All values below are estimates from a machine-learned model of what the named method would give, not calculations or measurements. Some random noise has been added.

Next is Ti$_2$N(111) covered first with 12.5 atoms/nm² of sulfur and then with Bi(0001) (remark: this method has passed no lab check, and failed one on pairs that react), where ML-estimated r2SCAN+rVV10 puts the work of separation at about 0.3 J/m2.
In the case of Au(001) on C-terminated WC(0001) with 6.8 atoms of oxygen per square nanometre where the two meet (remark: not checked against measurements), the relaxed work of adhesion from ML-estimated r²SCAN is 0.4 J/m2.
The ML-estimated r²SCAN number for the bulk-to-interface segregation energy of a single magnesium atom replacing Si at the junction of Tl (hcp) and SiGe(110) (remark: an idealized interface) is -1.61 eV.
ML-estimated r2SCAN+rVV10 predicts the relaxed work of separation for the interface between TiN(001) and PtSi(111) containing hydrogen impurities at 1.3e15 cm⁻² (remark: this method has passed no lab check, and failed one on pairs that react) to be 0.4 J/m2.
